Estimated by a model fitted to DFT

With ML-r2SCAN+rVV10, we obtain for ZrO2 (100) [Pca2_1] on a ThSiO4 (110) [I4_1/amd] substrate an interfacial work of separation of 1.76 J m⁻².
Calculations on Sn (100) [I4_1/amd] on an AlGaAs2 (112) [P-4m2] [zincblende (110)] substrate with ML-r2SCAN+rVV10 (remark: this method failed a lab check: work of separation) yield an interfacial work of separation of 0.75 J m⁻².
With ML-r2SCAN+rVV10, we obtain for Fm-3m NiSi2(111) on Pm-3m ZrRu(110) an interfacial work of separation of 3.78 J m⁻².
With ML-r2SCAN+rVV10, we obtain for ZrTe (10-10) [P-6m2] on an AgScO2 (0001) [R-3m] substrate (remark: this method failed a lab check: work of separation) an interfacial work of separation of 1.08 J m⁻².
Calculations on La-terminated La2SiO5 (010) with an Au (001) overlayer with ML-r2SCAN+rVV10 (remark: this method failed a lab check: a work of adhesion's change between two substrates) yield an interfacial work of separation of 0.82 J m⁻².
With ML-r2SCAN+rVV10, we obtain for Ni (100) [Fm-3m] on a CsF (100) [Fm-3m] substrate (remark: this method failed a lab check: work of separation) an interfacial work of separation of 0.34 J m⁻².
With ML-r2SCAN+rVV10, we obtain for LaSn3 (110) [Pm-3m] on a NbGa3 (112) [I4/mmm] substrate an interfacial work of separation of 1.64 J m⁻².
Calculations on FeRh (111) [Pm-3m] on a Nb3Te (111) [Pm-3n] substrate with ML-r2SCAN+rVV10 yield an interfacial work of separation of 4.39 J m⁻².
Calculations on MoB (001) [I4_1/amd] on a SnO (001) [P4/nmm] substrate with ML-r2SCAN+rVV10 (remark: this method failed a lab check: work of separation) yield an interfacial work of separation of 1.26 J m⁻².
Calculations on TmAu (110) [Pm-3m] on a Ti5Te4 (100) [I4/m] substrate with ML-r2SCAN+rVV10 yield an interfacial work of separation of 1.13 J m⁻².
Calculations on Pm-3m LaPd3(100) on Pm-3m BaSnO3(100) with ML-r2SCAN+rVV10 (remark: this method failed a lab check: work of separation) yield an interfacial work of separation of 3.44 J m⁻².
With ML-r2SCAN+rVV10, we obtain for Ti2C (110) [Fd-3m] on a Ti3AlN (110) [Pm-3m] substrate an interfacial work of separation of 4.81 J m⁻².